Neural-network predictions:

Calculations on La₂Te₄O₁₁ (C2/c, No. 15) with ML-r2SCAN meta-GGA yield a zero-point energy correction of 58.2 meV per atom. Calculations on BaMg2S4 (P21/m) (at 300 K) with ML-r2SCAN meta-GGA yield a phononic part of the thermal conductivity of 2.66 W/mK. Calculations on WZr₆C₄ (Cmcm, No. 63) with ML-r2SCAN meta-GGA yield an absorptive part of the interband relative permittivity at 0.75 eV of 39.5. With ML-r2SCAN meta-GGA, we obtain for Zr2Pd3Au2 (C2/m) a largest principal plasma frequency of 3.80 eV. With ML-r2SCAN meta-GGA, we obtain for NbPt₅Si₂ (P4/nmm, No. 129) a cohesion energy of 6.22 eV/atom. Calculations on PdNi₈P₂ (P1̄, No. 2) with ML-r2SCAN meta-GGA yield a σ_abs/V for a small spherical nanoparticle in water at λ = 700–1350 nm of 4.54 μm²/μm³. With ML-r2SCANh, of the electrons alone, at long wavelengths, we obtain for Ag2MnGeS4 (I-4) an optical index n of 2.42. With ML-rev-vdW-DF2, we obtain for Y2AsBr2 (P63/mmc) a volume of 28.2 Å3/atom.